formula	space group	theory	valence-band Fröhlich constant
NaNO	P21/c	ML-r2SCAN	11.0
Fe3Cd2Cs2Te6	P41212	ML-r2SCAN	2.40
Sn17Ti5Au2O48	C2	ML-r2SCAN	4.9
TeS3O9	Cc	ML-r2SCAN	12.0
ScSbO3	R-3	ML-r2SCAN+rVV10 and r2SCAN	1.82
antifluorite Na2O	-	ML-r2SCAN+rVV10 and r2SCAN	6.8
ScCsTe2	R-3m	ML-r2SCAN	1.23
Cd6SbTe2AsO9	P1	ML-r2SCAN+rVV10 and r2SCAN	2.79
Rb3BSe3	P213	ML-r2SCAN	9.5
La3ONSe2	C2/m	ML-r2SCAN	3.15
MoRaO4	I41/a	ML-r2SCAN	8.1
AgTbS2	P21/c	ML-r2SCAN	1.24
Ba3As2P	P-62m	ML-r2SCAN+rVV10 and r2SCAN	1.46
MgZnTe2	Cm	ML-r2SCAN	0.86
TlCsO	C2/m	ML-r2SCAN	3.5
SrS3H8	P42/m	ML-r2SCAN	5.4
CaSO4	Pbcn	ML-r2SCAN	10.4
Lu3BS6	Cmc21	ML-r2SCAN	1.75
Mg8WO32S7	Cm	ML-r2SCAN	13.1
InGaSb2	P-4m2	ML-r2SCAN+rVV10 and r2SCAN	0.078
GdOHS	P21/m	ML-r2SCAN	2.56
InSiTe	R-3m	ML-r2SCAN+rVV10 and r2SCAN	0.219
Cs2BaTiSe5	Pnma	ML-r2SCAN	4.2
In3Mo3CBr3O10	P21/c	ML-r2SCAN+rVV10 and r2SCAN	4.7